Machine-learning estimates, not calculations

## orthorhombic Pt₂Ge₃ (100)/hexagonal Tc (10-10) interface
ML-r²SCAN+rVV10 results
ideal work of separation (W_sep): 3.47 J m⁻²

## hexagonal YGa₂ (0001)/rhombohedral InSe (0001) interface
ML-r²SCAN+rVV10 results
remark: this method failed a lab check: work of separation
ideal work of separation (W_sep): 2.53 J m⁻²

## cubic HfRu (100)/tetragonal AgYTe₂ (001) interface
ML-r²SCAN+rVV10 results
remark: this method failed a lab check: work of separation
ideal work of separation (W_sep): 2.25 J m⁻²

## cubic CdSe (110)/tetragonal K₂HgO₂ (110) interface
ML-r²SCAN+rVV10 results
ideal work of separation (W_sep): 0.38 J m⁻²